Estimated by a model fitted to DFT

BaSnO₃ (110) grown on NaCl (110) was studied in surrogate r2SCAN+rVV10, where its work of separation equals 0.98 J/m2.
Within surrogate r2SCAN+rVV10, YPt₃ (100) grown on In (110) is found to have a work of separation of 3.41 J/m2.
R3c LiNbO3(11-20) on R-3c InF3(10-14) was studied in surrogate r2SCAN+rVV10, where its work of separation equals 1.57 J/m2.
Pnma SrZnO2(100) on F-43m GaN(111)B was studied in surrogate r2SCAN+rVV10, where its work of separation equals 1.94 J/m2.